Output of a DFT surrogate for materials that may not exist.

When Li4Si9O20 (R-3m) is calculated with ML-HSE06, the estimated bandgap energy is 6.9 eV.
We ran ML-r²SCAN on silicon strontium magnesium oxynitride glass (Sr/(Si+Sr+Mg) = 0.25, Mg/(Si+Sr+Mg) = 0.2, N/(N+O) = 0.2) (remark: a learned potential made the glass) and found that its formation energy E_f is -2.6 eV/atom.